# Properties predicted by machine learning for materials that may not exist (not simulated directly)

Task: estimate the ML-r²SCAN result for Zr6AlGe [#123].
Answer: bulk modulus under hydrostatic loading 107 GPa

Task: estimate the ML-r²SCAN result for Ca3Ga2Si3O12 [Ia-3d].
Answer: bulk modulus under hydrostatic loading 165 GPa

Task: estimate the ML-r²SCAN result for La6Mn5Ag [#65].
Answer: bulk modulus under hydrostatic loading 41 GPa

Q: What does ML-r²SCAN give for TlCo2In2 [#139]?
A: The bulk modulus under hydrostatic loading is 68 GPa.

Task: estimate the ML-r²SCAN result for HfNi2Al [#119].
Answer: bulk modulus under hydrostatic loading 168 GPa

Q: What does ML-r²SCAN give for Tb2PdO2 [P-43n]?
A: The bulk modulus under hydrostatic loading is 110 GPa.

Q: What does ML-r2SCAN+U give for Ge2V2O7 [#12]?
A: The bulk modulus under hydrostatic loading is 154 GPa.

Task: estimate the ML-r²SCAN result for Hf3Zn2Al [P4/mmm].
Answer: bulk modulus under hydrostatic loading 119 GPa

Q: What does ML-r²SCAN give for Ca2SmCu2GaO7 [#46]?
A: The bulk modulus under hydrostatic loading is 129 GPa.

Q: What does ML-r²SCAN give for HfTaZn [P4/nmm]?
A: The bulk modulus under hydrostatic loading is 140 GPa.

Task: estimate the ML-r²SCAN result for K4AlZnSe8 [#227].
Answer: bulk modulus under hydrostatic loading 28 GPa

Task: estimate the ML-r²SCAN result for Sr6ZrO8 [#225].
Answer: bulk modulus under hydrostatic loading 93 GPa

Q: What does ML-r2SCAN+rVV10 give for Nb5Bi4 [I-4m2]?
A: The bulk modulus under hydrostatic loading is 76 GPa.

Task: estimate the ML-r²SCAN result for BiTi2TaO8 [#12].
Answer: bulk modulus under hydrostatic loading 119 GPa

Q: What does ML-r2SCAN+rVV10 give for PuLaBi2 [#166]?
A: The bulk modulus under hydrostatic loading is 52 GPa.

Task: estimate the ML-r²SCAN result for Mg3Al2InCu3P3 [#156].
Answer: bulk modulus under hydrostatic loading 79 GPa

Q: What does ML-r²SCAN give for Mg17Al2Zn4Pt9 [Ibam]?
A: The bulk modulus under hydrostatic loading is 90 GPa.

Q: What does ML-r2SCAN+U give for Cs2TlCeCl6 [#149]?
A: The bulk modulus under hydrostatic loading is 15 GPa.

Q: What does ML-r2SCAN+rVV10 give for C4H12NiZnS5 [#9]?
A: The bulk modulus under hydrostatic loading is 14 GPa.

Task: estimate the ML-r2SCAN+rVV10 result for Y10Sn5Pd3Rh2 [#216].
Answer: bulk modulus under hydrostatic loading 82 GPa

Task: estimate the ML-r2SCAN+rVV10 result for Hg4NiS5 [I-4].
Answer: bulk modulus under hydrostatic loading 63 GPa

Task: estimate the ML-r²SCAN result for Sc2Ti9Nb9 [#123].
Answer: bulk modulus under hydrostatic loading 112 GPa

Q: What does ML-r2SCAN+U give for Gd2Mn2WO8 [#62]?
A: The bulk modulus under hydrostatic loading is 129 GPa.

Q: What does ML-r²SCAN give for TaCu2In [P4/mmm]?
A: The bulk modulus under hydrostatic loading is 147 GPa.